Estimated by a model fitted to DFT

compound; symmetry; system; method; remark; +2/+1 ionization level above the VBM [eV]
monoclinic HfO2; P21/c; first-neighbour pair formed by the Co interstitial and As occupying one Hf site; ML-estimated HSE06; shallow levels aren't counted; 2.84